Estimates, from a fitted model

For each compound: ML-estimated atomic volume [Å³/atom]; ML-estimated rigidity modulus [GPa]; ML-estimated bulk modulus [gigapascals]
C26H18MnN4 | 10.70, 7.1, 14.2
CaAlGeH | 18.08, 34.4, 49.5
Zr2H16SN3O6Cl9 | 14.03, 7.6, 16.4
CeSi2Pd [Cmcm] | 18.93, 55, 112
BaAs2H12CBr2O11 | 12.11, 10.5, 23.1
LiMnCrHO5 | 10.53, 33.2, 55
CSbOBr2S2F5 | 20.5, 5.1, 10.2
In2H5C3 | 13.20, 9.0, 13.3